formula	functional	interface energy [J/m²]
HfOs/Cd₂SeTe(001) stack	ML-DFT (r2SCAN)	0.6
Ta/β-Ga₂O₃(001) stack	ML-DFT (r2SCAN)	-1.3
Ta₅As₄/Cd₂SeTe(001) stack	ML-DFT (r2SCAN)	0.8
PdTe/GaSb(110) stack	ML-DFT (r2SCAN)	0.3
Zr₂Si/3C-SiC(110) stack	ML-DFT (r2SCAN)	2.1
NiSb/SiGe(110) stack	ML-DFT (r2SCAN)	0.7
Rh₂Si/AlGaSb₂(110) stack	ML-DFT (r2SCAN)	0.5
TaSi₂/4H-SiC(0001) stack	ML-DFT (r2SCAN)	2.6
AuCu/ZnS(110) stack	ML-DFT (r2SCAN)	1.0
CuAl₂/ZnTe(110) stack	ML-DFT (r2SCAN)	0.9
V₃Sb/4H-SiC(0001̄) stack	ML-DFT (r2SCAN)	1.8
HfSi2 on 4H-SiC(000-1)	ML-DFT (r2SCAN)	1.7